The (105) surface of KBaPaO4 (I4mm) was studied in ML-r²SCAN, where its ionization energy equals 4.01 eV.